These calculated values have been blurred a little, so none is exact

approximate HSE06 gives Ge on Ga's site next to Ge on Ga's site in wurtzite GaN a binding energy with pair and constituents neutral of -0.6 eV.
approximate HSE06 predicts that the Si-on-Zr substitution and Cl at a site normally held by O side by side in monoclinic ZrO2 [P21/c] has a pair binding energy at total charge +1 of 1.37 eV.
approximate HSE06 predicts that the Bi_Si-N_i complex in silicon has a binding energy (positive if they attract) (Fermi level at the valence band's top) of 0.27 eV.
approximate HSE06 gives the N_O-W_In complex in crystalline InGaZnO4, with Ga and Zn ordered in rows a pair binding energy at total charge +2 of 1.33 eV.
approximate HSE06 predicts that an empty N lattice site with Al on the B sublattice as its nearest neighbour in h-BN has a binding energy (positive if they attract) (between neutral defects) of 2.5 eV.
approximate HSE06 gives an In_Hf substitution paired with niobium substituting for hafnium in monoclinic HfO2 an association energy for In_Hf(-1) + Nb_Hf(0) → In_Hf–Nb_Hf(-1) of 0.36 eV.
approximate HSE06 predicts that the H_i defect with a vacancy on the O sublattice as its nearest neighbour in hexagonal La2O3 [P-3m1] (remark: a level of v_O(-1) may be missing) has an energy gain upon v_O(-1) + H_i(-1) → v_O–H_i(-2) of -0.12 eV.
approximate HSE06 predicts that a complex of Ag at a site normally held by Cd and the In_Cd substitutional defect at nearest-neighbour separation in zinc-blende CdTe [F-43m] has a binding energy (positive if they attract) (Ag_Cd(-1) + In_Cd(+1) → Ag_Cd–In_Cd(0)) of 0.55 eV.
approximate HSE06 gives the O_S-Ti_Mo pair in bulk 2H-MoS2 a binding energy of the pair in charge state -2 of -0.01 eV.
approximate HSE06 gives the 1NN complex of substitutional B on the Ga site with substitutional O on the As site in zinc-blende GaAs [F-43m] (remark: B_Ga–O_As(-3) has rearranged away from the named sites; the host may rearrange around O_As(-1)) a binding energy associated with B_Ga(0) + O_As(-1) + 2 e⁻ → B_Ga–O_As(-3) of 1.31 eV.
approximate HSE06 gives arsenic substituting for carbon beside an As_C substitution in diamond (remark: As_C–As_C(0) has rearranged away from the named sites; the host may rearrange around As_C–As_C(0); As_C–As_C(0) may not be converged) a fixed-charge binding energy for As_C(0) + As_C(0) → As_C–As_C(0) of 1.14 eV.